ML estimates for materials that may not exist (not simulated directly)

Crystal, Theory, Interface energy E_int [J m-2]
V3Si on ZnTe(001), ML-r2SCAN meta-GGA, 1.27